Estimates, from a fitted model

For each compound: ML-estimated band gap [eV]; ML-estimated atomic volume [Å³]; ML-estimated highest zone-center phonon frequency [cm⁻¹]
Ag2AsS3 | 1.85 22 403
Cu2Si0.3Sn0.7S3 | 1.34 19.4 498
MgTi2As2O10 | 3.24 12.0 981
Ca2Zn0.94Mg0.06Sb2 (#164) | 0.67 28 237
CaTe0.2O0.8 | 4.11 17.8 452
Cs2LiBi0.2Sb0.8Br6 (#225) | 2.47 35 228
Fe0.25Co0.75N2C2S2 | 3.01 17.7 2088
ScSeI | 2.19 30 281
GeTeOs | 0.60 19.4 281
Zn1.1Sc1.55In0.25Ge0.1O4 | 4.72 11.9 699
FeH2 | 2.41 6.2 1640
LaAgOSe | 2.34 19.8 407
Ba0.9Pt0.1ClF | 3.92 23 366
CuCSNBr0.0001I0.0099 | 3.84 17.1 2195
Bi1.75Sb0.25Te1.7Se1.3 | 0.23 31 161
Ba4TmAgS6 | 2.69 27 294